Surrogate-model predictions for possibly hypothetical materials (not simulated directly).

When K3Ti2Tl3O7 (potassium titanium thallium oxide) in Cc is calculated with ML-r²SCAN+rVV10, the predicted bandgap energy is 3.0 eV.
We ran ML-r²SCAN, quasi-harmonic to first order on Zr4GeTeN2O9 in P3121 and found that its average linear CTE at 300 K (r2SCAN) is 6 ppm/K.
When Sr4PuRuI6F6 in C2/m is calculated with ML-hybrid DFT (HSE06), the predicted bandgap energy is 1.5 eV.
When 1L PtS2 contacted by Y(0001) is calculated with ML-r²SCAN+rVV10 with HSE06 band edges (remark: this method failed a lab check), the Schottky barrier Φn is 1.6 eV.